Compound, Method, Remark, Threshold shift [V]
a-SiO2/a-HfO2 (oxide layer: 75% Zr + 25% Ta), ML-r2SCAN meta-GGA, a learned potential made the glass; this method failed a lab check; the HfO2 is largely crystalline, -0.10
a-SiO2/a-HfO2 (oxide layer: 50% Ac + 50% Zr), ML-r2SCAN meta-GGA, a learned potential made the glass; this method failed a lab check; the HfO2 is largely crystalline, -0.41
stack with a mixed oxide of lithium (50%) and tin (50%) between amorphous SiO2 and amorphous HfO2 at a coverage of 3.6×10¹⁴ cations/cm², ML-r2SCAN meta-GGA, a learned potential made the glass; this method failed a lab check; the HfO2 is largely crystalline, -0.47
a-SiO2/a-HfO2 (oxide layer: 75% In + 25% Sc), ML-r2SCAN meta-GGA, a learned potential made the glass; this method failed a lab check; the HfO2 is largely crystalline, -0.14
a-SiO2/a-HfO2 (oxide layer: 75% Ag + 25% B), ML-r2SCAN meta-GGA, a learned potential made the glass; this method failed a lab check; the HfO2 is largely crystalline, -0.87
a-SiO2/a-HfO2 (oxide layer: 50% Ra + 50% Zr), ML-r2SCAN meta-GGA, a learned potential made the glass; this method failed a lab check; the HfO2 is largely crystalline, -0.74
a-SiO2/a-HfO2 (oxide layer: 75% Eu + 25% W), ML-r2SCAN meta-GGA, a learned potential made the glass; this method failed a lab check; the HfO2 is largely crystalline, -0.33
amorphous SiO2/HfO2 with an oxide layer of 50% Be and 50% Ga, ML-r2SCAN meta-GGA, a learned potential made the glass; this method failed a lab check; the HfO2 is largely crystalline, 0.13
a-SiO2/a-HfO2 (oxide layer: 50% Dy + 50% Gd), ML-r2SCAN meta-GGA, a learned potential made the glass; this method failed a lab check; the HfO2 is largely crystalline, -0.42
a-SiO2/a-HfO2 (oxide layer: 75% Ga + 25% Li), ML-r2SCAN meta-GGA, a learned potential made the glass; this method failed a lab check; the HfO2 is largely crystalline, -0.30
stack with a mixed oxide of strontium (50%) and zirconium (50%) between amorphous SiO2 and amorphous HfO2 at a coverage of 10.9×10¹⁴ cations/cm², ML-r2SCAN meta-GGA, a learned potential made the glass; this method failed a lab check; the HfO2 is largely crystalline, -0.69
a-SiO2/a-HfO2 (oxide layer: 75% W + 25% Ge), ML-r2SCAN meta-GGA, a learned potential made the glass; this method failed a lab check; the HfO2 is largely crystalline, -0.19
amorphous SiO2/HfO2 with an oxide layer of 75% Pm and 25% Ca, ML-r2SCAN meta-GGA, a learned potential made the glass; this method failed a lab check; the HfO2 is largely crystalline, -0.67
a-SiO2/a-HfO2 (oxide layer: 75% Ta + 25% La), ML-r2SCAN meta-GGA, a learned potential made the glass; this method failed a lab check; the HfO2 is largely crystalline, -0.26
a-SiO2/a-HfO2 (oxide layer: 75% In + 25% Tc), ML-r2SCAN meta-GGA, a learned potential made the glass; this method failed a lab check; the HfO2 is largely crystalline, -0.16
amorphous SiO2/HfO2 with an oxide layer of 50% Ce and 50% Ho, ML-r2SCAN meta-GGA, a learned potential made the glass; this method failed a lab check; the HfO2 is largely crystalline, -0.42
a-SiO2/a-HfO2 (oxide layer: 75% Li + 25% Ga), ML-r2SCAN meta-GGA, a learned potential made the glass; this method failed a lab check; the HfO2 is largely crystalline, -0.70
a-SiO2/a-HfO2 (oxide layer: 75% In + 25% Sm), ML-r2SCAN meta-GGA, a learned potential made the glass; this method failed a lab check; the HfO2 is largely crystalline, -0.24
amorphous SiO2/HfO2 with an oxide layer of 50% C and 50% La, ML-r2SCAN meta-GGA, a learned potential made the glass; this method failed a lab check; the HfO2 is largely crystalline, -0.61
a-SiO2/a-HfO2 (oxide layer: 50% Ca + 50% Sn), ML-r2SCAN meta-GGA, a learned potential made the glass; this method failed a lab check; the HfO2 is largely crystalline, -0.47
a-SiO2/a-HfO2 (oxide layer: 75% Tl + 25% Nb), ML-r2SCAN meta-GGA, a learned potential made the glass; this method failed a lab check; the HfO2 is largely crystalline, -0.98
amorphous SiO2/HfO2 with an oxide layer of 50% Nb and 50% Ra, ML-r2SCAN meta-GGA, a learned potential made the glass; this method failed a lab check; the HfO2 is largely crystalline, -0.77
a-SiO2/a-HfO2 (oxide layer: 50% Ac + 50% Ce), ML-r2SCAN meta-GGA, a learned potential made the glass; this method failed a lab check; the HfO2 is largely crystalline, -0.54
a-SiO2/a-HfO2 (oxide layer: 75% Ge + 25% Ca), ML-r2SCAN meta-GGA, a learned potential made the glass; this method failed a lab check; the HfO2 is largely crystalline, -0.30